Machine-learning estimates, not calculations

crystal	case	functional	result
bulk 2H-WSe2	chlorine substituting for selenium next to silicon at a tungsten site	ML-predicted HSE06	binding energy of the complex formed via Cl_Se(+1) + Si_W(-2) → Cl_Se–Si_W(-1) 1.38 eV
fluorite CaF2	complex of a Ca atom occupying a F site and Mn at a Ca site	estimated HSE06	complex binding energy for total charge +1 1.9 eV